Estimates, from a fitted model

# ML-estimated heat conductivity [W/(cm K)]; ML-estimated volume per atom [Å³]
BH$_3$N$_2$ is 0.056 8.56
Lu2Er2Dy2Ge6O21 (C2/m) is 0.035 13.35
SmCoBi is 0.018 22.6
Cs3Bi2Br6Cl3 is 0.0022 36.9
GaGe2HO6 is 0.054 11.07
Mg$_2$SiS$_4$ is 0.025 19.82
MnIrS3 is 0.045 17.11
Bi3WBr5O5 is 0.009 20.6
KCaHf$_2$O$_6$ is 0.036 13.48
K$_3$NbSeBr$_6$ is 0.0045 32.5
MnNbSn$_3$Pt is 0.09 19.57
N1.94Cl0.06O5 is 0.032 12.38
CsAlS$_2$ is 0.015 29.9
Cs$_{1.94}$Rb$_{0.06}$PtF$_6$ is 0.009 18.93
Sr$_5$P$_8$ is 0.022 25.5
Zn$_2$Sn$_2$SbP$_3$ is 0.032 24.4
InGeS$_3$ is 0.019 22.4
Ta$_{0.909}$Zn$_{1.9}$P$_{0.1}$ is 0.09 14.89
NaCdSb is 0.011 27.0
Nd$_4$Si$_3$S$_{12}$ is 0.011 22.5
ordered Sn$_{0.125}$Si$_{0.875}$ is 0.21 21.4
Fe1.9Mn1.1Sn0.75Sb0.25 is 0.053 14.17
Ca$_3$P$_2$ (tricalcium diphosphide) is 0.039 27.0
TbTaS$_2$O is 0.033 17.44
Na2Cr3P3 is 0.055 16.88
CrSi$_{0.92}$Ge$_{0.08}$Se$_3$ is 0.018 21.9
Mg$_2$Ge$_{0.37}$Si$_{0.63}$ is 0.040 21.4
Dy$_3$Al$_5$O$_{12}$ is 0.09 10.84
CsSr$_2$Br$_2$F$_3$ is 0.009 25.3
tetragonal LaSmSe$_2$O (P4/nmm, No. 129) is 0.016 23.1
Zr$_{0.3}$Si$_{0.7}$CoSb is 0.09 17.15
cubic NbRuGe (F$\bar{4}$3m, No. 216) is 0.055 15.35